Estimates, from a fitted model

For each compound: ML-estimated band gap [electron volts]; ML-estimated fusion temperature [K]
Na2Sr1.3K0.7Ta3O10 [I4/mmm, No. 139] = 3.83 1831
GdV0.8Nb0.2O4 = 3.69 1966
Pd0.94Ni0.06Se2 = 0.54 983
CuPbSeF = 1.61 1077
Si0.92Ga0.08C = 2.72 2503
In5.4Ni0.6Se7 = 1.17 1094
KNaZn0.3Cd0.7S2 = 3.03 1123
Tl2SbV2S7 = 1.37 874
ScYb2Hf2VO11 = 3.30 2186
Cs0.5Rb0.5YS2 = 3.84 1819
CsPb2Cl1.13Br3.87 = 3.83 725
CaCu3O4 = 1.03 1429
Ru0.86Ir0.14Se2 = 0.76 1616
HfSn0.9Si0.1Te4 = 0.46 1202
Mg2Ge2AsP3 = 1.97 1212
EuCu1.3Ag0.7GeSe4 = 1.90 1102
EuYAgS3 = 2.06 1543
ordered S0.25Te0.75Sn = 0.38 959
K3EuF6 = 4.66 1229
B0.75O0.25 = 3.00 2009
AgGdCdTe3 = 1.24 1221
CsSb1.4Bi0.6S4 [P-1, No. 2] = 1.65 895
Nb3ScSe5.7S0.3 = 0.34 1771
BaGa6Se8S2 = 2.70 1312